{"formula": "Zn (10-10)/1L-GaTe", "xc": "ML-r2SCAN+rVV10 with HSE06 band edges", "remark": "this method failed a lab check", "Schottky barrier Φ_n [eV]": 0.70}
{"formula": "glassy GeSbTeS (atomic ratio Ge:Sb:Te:S = 14:19:23:44)", "xc": "ML-r2SCAN", "remark": "a learned potential made the glass", "ε_s": 17.1}